Zn$_{2}$SnSiAs$_{4}$ (Cmc2$_{1}$, No. 36)
functional: ML-r²SCAN
lattice contribution to the thermal conductivity at room temperature (directional average, single isotope per element, r2SCAN + BTE): 14.6 W/m-K

lanthanum sesquitelluride (Fddd, No. 70), 300 K
functional: ML-r2SCAN+rVV10
isotopically pure κ$_{ph}$: 1.98 W/m-K

NiZn(CO$_{3}$)$_{2}$ (R$\bar{3}$, No. 148)
functional: ML-r²SCAN
lattice contribution to the thermal conductivity at room temperature (directional average, single isotope per element, r2SCAN + BTE): 8.3 W/m-K

La$_{3}$YBi$_{4}$O$_{12}$ (Pm, No. 6)
functional: ML-r²SCAN
lattice contribution to the thermal conductivity at room temperature (directional average, single isotope per element, r2SCAN + BTE): 2.11 W/m-K